formula, symmetry, system, method, remark, result
Sr5AgPdPt, C2/m, -, ML-DFT-r2SCAN, -, bulk modulus 25.8 GPa
F-43m TiPtGe(110) on P-4m2 AlInAs2(100) [zincblende (110)], -, -, ML-r²SCAN+rVV10 with HSE06 band edges, -, valence offset (film less substrate) 0.61 eV
Co4Cu, I4/m, -, ML-DFT-r2SCAN, -, bulk modulus 199 GPa
CuCdGaS3, P-4, Ga vacancy, ML-DD-RSH-CAM, further charges may be stable, transition level above valence band (0/-1) 1.14 eV
Ra2SrPoO6, R-3, -, ML-DFT-HSE06, -, electronic permittivity 3.88
Ca9MnGaGe4, Pmc21, -, ML-DFT-r2SCAN, -, shear modulus 26.5 GPa
ZnSiN2, Pna21, interstitial N, ML-DFT-HSE06, further charges may be stable, transition level above valence band (0/-1) 2.90 eV
SrPt7O12, Im-3, "neutral missing Sr atom (VSr), strontium chemical potential at its upper limit", ML-r²SCAN+U, -, formation energy 7.41 eV
Y6Ge2Te3S, C2/m, -, ML-r²SCAN+rVV10, -, plasma frequency 3.40 eV
Pt(111) bonded to α-cristobalite-structured SiO2(101), -, -, ML-r²SCAN+rVV10 with HSE06 band edges, -, electron barrier 4.67 eV
HfMg/amorphous HfO2 interface, -, -, ML-DFT-r2SCAN, a learned potential made the glass; this method failed a lab check, effective work function 3.33 eV
monolayer PdSe2 on Ni(100), -, -, ML-r²SCAN+rVV10, -, unrelaxed work of separation 3.41 J/m²